- MgSe (Fm-3m), temperature: 300: ML-DFT (r2SCAN) mean κ<sub>lat</sub> at 300 K with no phonon–isotope scattering (r2SCAN phonon BTE) 10.5 W/m·K
- CaIr<sub>2</sub>As<sub>2</sub> (P3<sub>2</sub>21), at 300 K: ML-DFT (r2SCAN) lattice thermal conductivity without isotope scattering 2.91 W/m·K